# Values estimated by a neural network for materials that may not exist (not calculations)

We ran ML-r²SCAN on Sc5Mo2C7 (Cmmm) and found that its smallest intraband plasma frequency is 1.33 eV.